These calculated values have been blurred a little, so none is exact

Task: estimate the approximate r2SCAN result for the interstitial H atom with charge +1 in ZrO2 (P42/nmc) (tetragonal).
Answer: migration barrier (in all three dimensions) 0.32 eV

Q: What does approximate r2SCAN give for interstitial N atoms carrying total charge -1 in Si (Fd-3m) (diamond-cubic)?
A: The migration energy (in all three dimensions) is 0.67 eV.

Task: estimate the approximate r2SCAN result for the Cu interstitial in charge state +1 in BN (P63/mmc) (hexagonal) (remark: The lowest form's or the saddle's largest moves, in the smaller cell and then in HSE06, add up to over 0.8 Å, so HSE06's value is less sure).
Answer: hopping barrier for long-range diffusion (within the (0 0 1) plane) 0.16 eV

Q: What does approximate r2SCAN give for mobile interstitial Al, q = +3 in TiO2 (P42/mnm) (rutile)?
A: The migration barrier (along [0 0 1]) is 0.11 eV.

Q: What does approximate r2SCAN give for the interstitial H atom in Ru (hcp)?
A: The migration energy (along [0 0 1]) is 0.68 eV.

Q: What does approximate HSE06 give for vacancy-mediated zinc diffusion in Al2O3 (C2/m) (θ-phase, on Al's site, paired with a vacancy of Al, charge -4) (remark: The guest and the vacancy have formal charges of one sign, so they may repel, and be kept together only by the definition)?
A: The migration barrier (along [0 1 0]) is 2.62 eV.

Task: estimate the approximate r2SCAN result for Hf on interstitial sites in charge state 0 in GaP (F-43m) (zinc-blende, unpaired electrons: 2).
Answer: migration barrier (in all three dimensions) 1.74 eV

Q: What does approximate HSE06 give for diffusing Ca interstitials [+2] in HfZrO4 (ordered ferroelectric) (remark: r2SCAN's barrier changed by +0.34 eV from the smaller supercell to the larger, so it may not be converged in the cell's size)?
A: The migration barrier (along [1 0 0]) is 2.06 eV.